A fitted model's guesses for materials that may not exist (not first-principles results)

Formula, Space group, Case, Theory, Formation energy [eV]
W4Zn3, P321, "neutral tungsten vacancy defect (Vac_{W}), W-rich limit", ML-r2SCAN meta-GGA, 2.2
Ta3SIBr6, P3m1, "neutral Br vacancy, Br-rich", ML-r²SCAN+rVV10, 3.3
Li2Ta3N5, C2/m, "neutral nitrogen vacancy defect (Vac_{N}), N-rich limit", ML-r2SCAN meta-GGA, 3.0
ScNiSb, Pnma, "neutral scandium vacancy defect (Vac_{Sc}), Sc-rich limit", ML-r2SCAN meta-GGA, 2.5